These calculated values have been blurred a little, so none is exact

{"formula": "C", "case": "B substituting C and migrating via a C vacancy carrying total charge -1, diamond-cubic, unpaired electrons: 2", "xc": "approximate r2SCAN", "migration barrier (in all three dimensions) [eV]": 4.72}
{"formula": "CdTe", "sg": "F-43m", "case": "Cl_Te–V_Te pair carrying total charge +3, zinc-blende", "xc": "approximate r2SCAN", "remark": "The guest and the vacancy have formal charges of one sign, so they may repel, and be kept together only by the definition; The lowest form's or the saddle's largest moves, in the smaller cell and then in HSE06, add up to over 0.8 Å, so HSE06's value is less sure", "migration energy (in all three dimensions) [eV]": 0.78}
{"formula": "SrTiO3", "sg": "I4/mcm", "case": "interstitially diffusing As with charge +3, tetragonal", "xc": "approximate r2SCAN", "remark": "At the highest saddle the closed shell isn't the lowest electronic state", "activation energy for migration (in all three dimensions) [eV]": 2}
{"formula": "GaAs", "sg": "F-43m", "case": "+2 state of Mn interstitial, zinc-blende, unpaired electrons: 5", "xc": "approximate r2SCAN", "rate-limiting migration barrier (in all three dimensions) [eV]": 0.7}